Machine-learning estimates, not calculations

Compound & Space group & System & Theory & Remark & Result \\
\hline
alpha-quartz SiO₂ & P3₂21, #154 & (F_O + O_Si) complex & surrogate HSE06 & shallow levels aren't counted & (+/0) level relative to the valence band maximum 3.02 eV \\
monoclinic HfO2 & P21/c & Ba on Hf's site next to interstitial O & ML-predicted HSE06 & shallow levels aren't counted & (2−/4−) level relative to the valence band maximum 2.95 eV \\